Surrogate-model predictions

BaAgP (10$\bar{1}$0) with a CaMg$_{2}$Sb$_{2}$ (10$\bar{1}$1) overlayer was studied in ML-r2SCAN+rVV10, where its work of separation (WoS) equals 0.83 J m⁻².

Within ML-r2SCAN+rVV10, Zn$_{2}$V$_{2}$O$_{7}$ (110) with a PdHg (111) overlayer (remark: this method failed a lab check: work of separation) is found to have a work of separation (WoS) of 0.74 J m⁻².

Within ML-r2SCAN+rVV10, Ta$_{2}$Ni (211) with a NbAs (103) overlayer is found to have a work of separation (WoS) of 3.82 J m⁻².

Within ML-r2SCAN+rVV10, a film of TiAl (101) on W5Si3-structured W$_{5}$Si$_{3}$ (101) (remark: this method has passed no lab check, and failed one on pairs that react) is found to have an interfacial cleavage energy of 4.03 J m⁻².

Within ML-r2SCAN+rVV10, a film of V (110) on Fe2P-structured Pd$_{2}$Si (11$\bar{2}$1) (remark: this method has passed no lab check, and failed one on pairs that react) is found to have an interfacial cleavage energy of 4.27 J m⁻².

Sr$_{2}$SnS$_{4}$ (100) with a TaSe$_{3}$ (001) overlayer was studied in ML-r2SCAN+rVV10 (remark: this method failed a lab check: work of separation), where its work of separation (WoS) equals 0.44 J m⁻².

Pt$_{3}$Si (110) with a Nb$_{2}$GaC (0001) overlayer was studied in ML-r2SCAN+rVV10, where its work of separation (WoS) equals 5.34 J m⁻².

Within ML-r2SCAN+rVV10, AlF$_{3}$ (01$\bar{1}$2) with a GaF$_{3}$ (10$\bar{1}$4) overlayer is found to have a work of separation (WoS) of 1.3 J m⁻².

P6/mmm YGa2(0001) on Pm-3m LaPd3(110) was studied in ML-r2SCAN+rVV10, where its work of separation (WoS) equals 3.14 J m⁻².

Within ML-r2SCAN+rVV10, BaPd (010) with a Rh (111) overlayer is found to have a work of separation (WoS) of 2.04 J m⁻².

Within ML-r2SCAN+rVV10, R-3m RbErO2(10-14) on R-3m RbLaSe2(0001) is found to have a work of separation (WoS) of 0.34 J m⁻².

Within ML-r2SCAN+rVV10, Pm-3m MgPd(100) on Pnma PbBr2(100) (remark: this method failed a lab check: work of separation) is found to have a work of separation (WoS) of 0.77 J m⁻².

Zr$_{5}$Al$_{3}$C (0001) with a PtGe$_{2}$ (110) overlayer was studied in ML-r2SCAN+rVV10, where its work of separation (WoS) equals 3.25 J m⁻².

Pd$_{3}$S (001) with a PtSi (101) overlayer was studied in ML-r2SCAN+rVV10, where its work of separation (WoS) equals 2.87 J m⁻².

Within ML-r2SCAN+rVV10, AgInS$_{2}$ (101) with a Sc$_{2}$C (0001) overlayer (remark: this method failed a lab check: work of separation) is found to have a work of separation (WoS) of 2.92 J m⁻².

Zr$_{2}$Ni (101) with a Ru$_{5}$Si$_{3}$ (010) overlayer was studied in ML-r2SCAN+rVV10, where its work of separation (WoS) equals 4.68 J m⁻².

AlP (111)A with a Co$_{2}$MnAl (111) overlayer was studied in ML-r2SCAN+rVV10 (remark: this method failed a lab check: work of separation), where its work of separation (WoS) equals 3.08 J m⁻².

P63/m Nb3S4(11-20) on I41md TaP(001) was studied in ML-r2SCAN+rVV10, where its work of separation (WoS) equals 2.74 J m⁻².

Within ML-r2SCAN+rVV10, hexagonal C (0001) with a Ti$_{5}$Si$_{3}$ (0001) overlayer is found to have a work of separation (WoS) of 1.47 J m⁻².

SiC$_{2}$N$_{4}$ (110) with a TaN (10$\bar{1}$0) (P$\bar{6}$m2) overlayer was studied in ML-r2SCAN+rVV10 (remark: this method failed a lab check: work of separation), where its work of separation (WoS) equals 0.94 J m⁻².

Tb (10$\bar{1}$1) with a Nb$_{5}$Se$_{4}$ (110) overlayer was studied in ML-r2SCAN+rVV10, where its work of separation (WoS) equals 2.17 J m⁻².

Within ML-r2SCAN+rVV10, Ce(001) on B-ended MoB2(0001) (rhombohedral MoB2 structure) (remark: this method has passed no lab check, and failed one on pairs that react) is found to have an interfacial cleavage energy of 4.17 J m⁻².

Fm-3m TbTe(100) on P4/mbm Nb3Si2(100) was studied in ML-r2SCAN+rVV10, where its work of separation (WoS) equals 1.77 J m⁻².

Within ML-r2SCAN+rVV10, Ag(001) on BaWO4(001) (scheelite structure) (remark: this method failed a lab check: a work of adhesion's change between two substrates) is found to have an interfacial cleavage energy of 0.5 J m⁻².

Within ML-r2SCAN+rVV10, AlGaAs$_{2}$ (100) [zincblende (110)] with an AlInN$_{2}$ (100) [wurtzite (11-20)] overlayer is found to have a work of separation (WoS) of 1.56 J m⁻².

I4/mmm La2BiO2(103) on Fm-3m Co2MnGa(110) was studied in ML-r2SCAN+rVV10, where its work of separation (WoS) equals 1.72 J m⁻².

Within ML-r2SCAN+rVV10, Co$_{2}$MnSi (110) with an YSi (010) overlayer is found to have a work of separation (WoS) of 2.62 J m⁻².

Within ML-r2SCAN+rVV10, Rh(001) on N-ended TaN(0001) (tungsten carbide structure) (remark: this method has passed no lab check, and failed one on pairs that react) is found to have an interfacial cleavage energy of 3.75 J m⁻².

Within ML-r2SCAN+rVV10, MgBr$_{2}$ (0001) with a CuAl$_{2}$ (211) overlayer (remark: this method failed a lab check: work of separation) is found to have a work of separation (WoS) of 0.26 J m⁻².

CuAl$_{2}$ (211) with a Nb$_{5}$Si$_{3}$ (101) overlayer was studied in ML-r2SCAN+rVV10, where its work of separation (WoS) equals 3.34 J m⁻².

Within ML-r2SCAN+rVV10, Pm-3m NbRh3(110) on I4/mmm MoSi2(110) is found to have a work of separation (WoS) of 4.8 J m⁻².

Within ML-r2SCAN+rVV10, SnSe$_{2}$ (0001) with a SiC$_{2}$N$_{4}$ (100) overlayer is found to have a work of separation (WoS) of 0.19 J m⁻².